Estimates from a network trained on simulations for real and hypothetical materials (not simulated directly).

At the ML-HSE06+SOC level, the interface of InGaAs (In fraction 0.8125) with Hg0.375Cd0.625S0.0625Se0.9375, pseudomorphic on InAs(001) (remark: this method failed a lab check) shows a valence band offset E_v(In0.8125Ga0.1875As) − E_v(Hg0.375Cd0.625S0.0625Se0.9375) of 0.50 eV.
At the ML-HSE06+SOC level, the interface of InGaAs (In fraction 0.25) with AlAsP (P fraction 0.125), pseudomorphic on In0.9375Ga0.0625As(110) (remark: this method failed a lab check) shows a valence band offset E_v(In0.25Ga0.75As) − E_v(AlAs0.875P0.125) of 0.46 eV.
At the ML-HSE06+SOC level, the interface of InAlN (In fraction 0.125) with AlGaN (Al fraction 0.8125), pseudomorphic on GaN(0001) (remark: this method failed a lab check) shows a valence band offset E_v(In0.125Al0.875N) − E_v(Al0.8125Ga0.1875N) of -0.01 eV.
According to ML-HSE06+SOC, the interface of In0.25Al0.75As0.875Sb0.125 with InP, pseudomorphic on ZnS0.3125Te0.6875(001) (remark: this method failed a lab check) has a valence band offset E_v(In0.25Al0.75As0.875Sb0.125) − E_v(InP) of 0.25 eV.
According to ML-HSE06+SOC, the interface of SiGe (Ge fraction 0.34375) with Si0.59375Ge0.3125Sn0.09375, pseudomorphic on Si0.59Ge0.41(001) (remark: this method failed a lab check) has a valence band offset E_v(Si0.65625Ge0.34375) − E_v(Si0.59375Ge0.3125Sn0.09375) of -0.27 eV.
At the ML-HSE06+SOC level, the interface of InP with AlGaAs (Al fraction 0.375), pseudomorphic on Al0.75Ga0.25As(001) (remark: this method failed a lab check) shows a valence band offset E_v(InP) − E_v(Al0.375Ga0.625As) of -0.08 eV.
At the ML-HSE06+SOC level, the interface of SiGe (Ge fraction 0.625) with SiGe (Ge fraction 0.71875), pseudomorphic on GaAs(110) (remark: this method failed a lab check) shows a valence band offset E_v(Si0.375Ge0.625) − E_v(Si0.28125Ge0.71875) of -0.06 eV.
At the ML-HSE06+SOC level, the interface of InAs with In0.25Al0.75P0.5Sb0.5, pseudomorphic on Al0.125Ga0.875Sb(110) (remark: this method failed a lab check) shows a valence band offset E_v(InAs) − E_v(In0.25Al0.75P0.5Sb0.5) of -0.05 eV.
At the ML-HSE06+SOC level, the interface of AlGaP (Al fraction 0.5) with ZnS, pseudomorphic on GaP(001) (remark: this method failed a lab check) shows a valence band offset E_v(Al0.5Ga0.5P) − E_v(ZnS) of 0.83 eV.
According to ML-HSE06+SOC, InP/Zn0.1875Cd0.8125Se on MgSe(001) (remark: this method failed a lab check) has a valence band offset E_v(InP) − E_v(Zn0.1875Cd0.8125Se) of 0.34 eV.
According to ML-HSE06+SOC, the interface of InGaP (In fraction 0.3125) with AlAs, pseudomorphic on In0.1875Al0.8125As(001) (remark: this method failed a lab check) has a valence band offset E_v(In0.3125Ga0.6875P) − E_v(AlAs) of 0.20 eV.
According to ML-HSE06+SOC, the interface of ZnSe with In0.4375Al0.5Ga0.0625P, pseudomorphic on GaAs(001) (remark: this method failed a lab check) has a valence band offset E_v(ZnSe) − E_v(In0.4375Al0.5Ga0.0625P) of -0.17 eV.
According to ML-HSE06+SOC, the interface of In0.125Ga0.875P0.75Sb0.25 with ZnSeTe (Te fraction 0.5625), pseudomorphic on InP(001) (remark: this method failed a lab check) has a valence band offset E_v(In0.125Ga0.875P0.75Sb0.25) − E_v(ZnSe0.4375Te0.5625) of 0.48 eV.
According to ML-HSE06+SOC, the interface of InGaAs (In fraction 0.5) with InAlAs (In fraction 0.6875), pseudomorphic on AlAs0.4375Sb0.5625(001) (remark: this method failed a lab check) has a valence band offset E_v(In0.5Ga0.5As) − E_v(In0.6875Al0.3125As) of 0.19 eV.
At the ML-HSE06+SOC level, the interface of GaAsP (P fraction 0.0625) with InGaP (In fraction 0.5625), pseudomorphic on ZnSe(001) (remark: this method failed a lab check) shows a valence band offset E_v(GaAs0.9375P0.0625) − E_v(In0.5625Ga0.4375P) of 0.42 eV.
According to ML-HSE06+SOC, the interface of SiGe (Ge fraction 0.78125) with In0.9375Ga0.0625Sb0.9375P0.0625, pseudomorphic on Si0.75Ge0.25(001) (remark: this method failed a lab check) has a valence band offset E_v(Si0.21875Ge0.78125) − E_v(In0.9375Ga0.0625Sb0.9375P0.0625) of -0.88 eV.
At the ML-HSE06+SOC level, the interface of In0.375Ga0.625As0.0625Sb0.9375 with In0.0625Al0.3125Ga0.625As0.125Sb0.875, pseudomorphic on InAs0.9375Sb0.0625(001) (remark: this method failed a lab check) shows a valence band offset E_v(In0.375Ga0.625As0.0625Sb0.9375) − E_v(In0.0625Al0.3125Ga0.625As0.125Sb0.875) of 0.25 eV.
At the ML-HSE06+SOC level, the interface of GaAsSb (Sb fraction 0.75) with GaAs, pseudomorphic on GaAs(110) (remark: this method failed a lab check) shows a valence band offset E_v(GaAs0.25Sb0.75) − E_v(GaAs) of 0.96 eV.
At the ML-HSE06+SOC level, the interface of SiGe (Ge fraction 0.65625) with In0.5Ga0.5As0.0625P0.9375, pseudomorphic on InP(001) (remark: this method failed a lab check) shows a valence band offset E_v(Si0.34375Ge0.65625) − E_v(In0.5Ga0.5As0.0625P0.9375) of 0.65 eV.
According to ML-HSE06+SOC, the interface of AlAsSb (Sb fraction 0.375) with InAlAs (In fraction 0.25), pseudomorphic on InP(001) (remark: this method failed a lab check) has a valence band offset E_v(AlAs0.625Sb0.375) − E_v(In0.25Al0.75As) of 0.26 eV.
At the ML-HSE06+SOC level, the interface of ZnSSe (Se fraction 0.75) with InGaP (In fraction 0.3125), pseudomorphic on In0.3125Ga0.6875As(001) (remark: this method failed a lab check) shows a valence band offset E_v(ZnS0.25Se0.75) − E_v(In0.3125Ga0.6875P) of -0.55 eV.
According to ML-HSE06+SOC, the interface of In0.125Al0.875As0.625Sb0.375 with InAlAs (In fraction 0.5), pseudomorphic on InP(110) (remark: this method failed a lab check) has a valence band offset E_v(In0.125Al0.875As0.625Sb0.375) − E_v(In0.5Al0.5As) of 0.26 eV.
According to ML-HSE06+SOC, the interface of In0.875Ga0.125As0.4375P0.5625 with InAsP (P fraction 0.75), pseudomorphic on InAs0.375P0.625(001) (remark: this method failed a lab check) has a valence band offset E_v(In0.875Ga0.125As0.4375P0.5625) − E_v(InAs0.25P0.75) of 0.09 eV.
According to ML-HSE06+SOC, the interface of HgZnSe (Hg fraction 0.3125) with InP, pseudomorphic on InP(001) (remark: this method failed a lab check) has a valence band offset E_v(Hg0.3125Zn0.6875Se) − E_v(InP) of -0.06 eV.
At the ML-HSE06+SOC level, the interface of InGaP (In fraction 0.125) with HgMgS (Hg fraction 0.0625), pseudomorphic on GaAs(110) (remark: this method failed a lab check) shows a valence band offset E_v(In0.125Ga0.875P) − E_v(Hg0.0625Mg0.9375S) of 1.92 eV.
At the ML-HSE06+SOC level, the interface of GaAsP (P fraction 0.0625) with GaAsP (P fraction 0.1875), pseudomorphic on AlAs0.8125P0.1875(001) (remark: this method failed a lab check) shows a valence band offset E_v(GaAs0.9375P0.0625) − E_v(GaAs0.8125P0.1875) of 0.05 eV.
According to ML-HSE06+SOC, Al0.0625Ga0.9375P0.625Sb0.375/In0.3125Ga0.6875As on In0.15Ga0.85As(001) (remark: this method failed a lab check) has a valence band offset E_v(Al0.0625Ga0.9375P0.625Sb0.375) − E_v(In0.3125Ga0.6875As) of 0.13 eV.
According to ML-HSE06+SOC, InP/CdS0.8125Te0.1875 on InP(001) (remark: this method failed a lab check) has a valence band offset E_v(InP) − E_v(CdS0.8125Te0.1875) of 0.28 eV.
At the ML-HSE06+SOC level, In0.125Ga0.875N/In0.25Al0.1875Ga0.5625N on GaN(0001) (remark: this method failed a lab check) shows a valence band offset E_v(In0.125Ga0.875N) − E_v(In0.25Al0.1875Ga0.5625N) of 0.02 eV.
At the ML-HSE06+SOC level, the interface of InGaAs (In fraction 0.625) with AlGaSb (Al fraction 0.6875), pseudomorphic on InP(001) (remark: this method failed a lab check) shows a valence band offset E_v(In0.625Ga0.375As) − E_v(Al0.6875Ga0.3125Sb) of -0.56 eV.
According to ML-HSE06+SOC, the interface of Ge with CdMgS (Cd fraction 0.6875), pseudomorphic on GaAs(110) (remark: this method failed a lab check) has a valence band offset E_v(Ge) − E_v(Cd0.6875Mg0.3125S) of 2.20 eV.
According to ML-HSE06+SOC, the interface of GaSb with In0.375Ga0.625As0.5Sb0.5, pseudomorphic on InAs(110) (remark: this method failed a lab check) has a valence band offset E_v(GaSb) − E_v(In0.375Ga0.625As0.5Sb0.5) of 0.25 eV.